Learned estimates of DFT results for known or invented materials (not simulated directly):

We ran ML-HSE on LaTeBr [Pnma] and found that its predicted band gap is 1.66 eV.